However they are worded, all statements below give machine-learned estimates of the named method's results, not calculations or measurements. Some random noise has been added.

Estimated bulk-to-interface transfer energy (dopant energy at the best interface site minus that in the semiconductor) for the Pd/Si (001) interface with the Ga_Si substitutional defect (remark: an idealized interface) (ML-estimated r²SCAN): -1.2 eV.
For interstitial Mn at the Si (001) face beneath a layer of V₂B₃ (relaxed from COD 1510956) (remark: an idealized interface), the ML-estimated r²SCAN interfacial segregation energy (energy at the preferred interface site, taking the semiconductor interior as zero) is -2.4 eV.
For Al substituting for Si sitting between the YRh film and the Si (111) surface (remark: an idealized interface), ML-estimated r²SCAN gives the segregation energy (final minus initial energy as the dopant leaves the semiconductor interior for the best interface site) as about -1.0 eV.
For an extra Sc atom between lattice sites located at the Si (110)/VGe₂ boundary (remark: an idealized interface), the segregation energy per dopant atom at the ML-estimated r²SCAN level of theory is -2.7 eV.
The segregation energy (best interface site versus semiconductor bulk, negative values favour pile-up) that ML-estimated r²SCAN assigns to one S atom in an interstitial position where Sn meets Si (110) (remark: an idealized interface) is -2.11 eV.
With exchange and correlation described by ML-estimated r²SCAN, the best-site segregation energy (interface minus semiconductor interior) for a single S interstitial at the boundary between Si (110) and a film of Er₃Si₅ (remark: an idealized interface) is about -6.1 eV.
We consider an interface between Pd₂As and Si (001) containing an extra Al atom between lattice sites (remark: an idealized interface), for which the ML-estimated r²SCAN segregation energy per atom (most stable interface position minus a position inside the semiconductor) is about -2.37 eV.
In ML-estimated r²SCAN, the segregation energy (minimum dopant energy over interface sites minus its energy within the semiconductor) associated with Ga occupying one Si site at the interface that Si (111) forms with Os (remark: an idealized interface) is -0.91 eV.
Q: What is the ML-estimated r²SCAN segregation energy (best interface site versus semiconductor bulk, negative values favour pile-up) for Ni₃Si (Cu3Au type) on Ge (110) with the N interstitial at the interface (remark: an idealized interface)? A: -1.8 eV.
For a system consisting of one O atom in an interstitial position at an interface site in the Cr/Ge (001) stack (remark: an idealized interface), the ML-estimated r²SCAN segregation energy (negative when the best interface site is more stable than a site inside the semiconductor) is -1.67 eV.
With the ML-estimated r²SCAN functional, the minimum segregation energy (interface minus semiconductor interior, at the most favourable site) for the NbGa₃/SiGe (001) heterointerface hosting interstitial Nb (remark: an idealized interface) works out to -1.99 eV.
Q: What is the ML-estimated r²SCAN bulk-to-interface segregation energy for the N interstitial sitting between the LaSn₃ film and the Si (110) surface (remark: an idealized interface)? A: about -3.2 eV.
The best-site segregation energy for an interstitial N atom at the junction of Ta₂B and Si (001) (remark: an idealized interface), according to ML-estimated r²SCAN, is -1.5 eV.
[ML-estimated r²SCAN] The segregation energy per atom (most stable interface position minus a position inside the semiconductor) for one Ag atom in an interstitial position at the junction of Al₂Hf₂O₇ and Si (001) (remark: an idealized interface; a learned potential made the glass) is -1.23 eV.
For reference, the ML-estimated r²SCAN interface segregation energy for one Ta atom in an interstitial position at the buried interface of NiSi₂-covered Ge (111) (remark: an idealized interface) is -4.4 eV.
As for Si at a site normally held by Ge at an interface site in the Sc₅Pb₃/Ge (001) stack (remark: an idealized interface), the segregation energy (energy change on moving the dopant from inside the semiconductor to its most stable interface site) with ML-estimated r²SCAN comes out at 0.1 eV.
